ZrPt$_{3}$/3C-SiC(100); ML-r²SCAN with HSE06 band edges (remark: this method failed a lab check); electron barrier 0.7 eV
amorphous Ge$_{0.61}$As$_{0.32}$Sb$_{0.07}$; ML-r²SCAN+D3 (remark: a learned potential made the glass); formation energy 0.0 eV/atom